Please note that all values here are machine-learned estimates of the indicated method's results, not actual calculations or measurements. Some random noise has been added.

We consider the Mn interstitial at an interface site in the LaGe (relaxed from COD 7222537)/Si(111) stack (remark: an idealized interface), for which the estimated r2SCAN best-site segregation energy is -1.5 eV.
The solute segregation energy (energy with the dopant at its preferred interface site less that with it in the semiconductor) for one Ni atom in an interstitial position at the buried interface of amorphous HfO1.22N0.52-covered SiGe(001) (remark: an idealized interface; a learned potential made the glass), according to estimated r2SCAN, is 0.2 eV.
The estimated HSE06 binding energy of the added interstitial for a monovacancy with one Ga substituted in its first shell in Ge (Fd-3m) with a single Mn interstitial attached (remark: all defects neutral) is about 3.25 eV.
The estimated HSE06 number for the binding energy of InGaAs2 containing Zr on the Ga sublattice and a vacant Ga site as nearest neighbours (remark: all defects neutral) is 0.90 eV.
